A fitted model's guesses for possibly hypothetical materials (not first-principles results).

Task: estimate the ML model of a dielectric-dependent hybrid + SOC result for the La₀.₅Y₀.₅Al₀.₂₅Sc₀.₇₅O₃–Pb₀.₅Ba₀.₅TiO₃ heterointerface on a (001) La₀.₅Bi₀.₅Ga₀.₇₅Sc₀.₂₅O₃ substrate (remark: this method failed a lab check).
Answer: conduction band step from La₀.₅Y₀.₅Al₀.₂₅Sc₀.₇₅O₃ to Ba₀.₅Pb₀.₅TiO₃ -3.04 eV

Q: What does an ML model of a learned potential give for amorphous Al48Y28Si17La7 oxide?
A: The density (d) is 3.82 g/cm3.

Task: estimate the ML-r2SCAN result for BaGeO2(SO4) (P21/c).
Answer: valence-band hole effective mass 6.6 m_0

Q: What does ML-r2SCAN give for a Zr₃NbC₄(401̄) slab (C2/m)?
A: The WF is 3.60 eV.

Q: What does ML-r2SCAN+rVV10 give for a film of Mg(0001) on orthorhombic perovskite-type LaInO₃(001) (remark: this method failed a lab check)?
A: The W_sep is 1.75 J/m2.

Task: estimate the ML-r2SCAN+rVV10 with HSE06 band edges result for a tetragonal YSi₂(103)/ZnGeAs₂(100) Schottky contact (remark: this method failed a lab check).
Answer: electron barrier height 0.67 eV

Task: estimate the ML-r2SCAN+rVV10 result for the Ti₂C(100)/UO₃(110) interface (remark: this method failed a lab check).
Answer: W_sep 3.00 J/m2

Task: estimate the ML-r2SCAN result for Sr₃InAlSn₂ (Imm2).
Answer: plasma frequency ωp 2.31 eV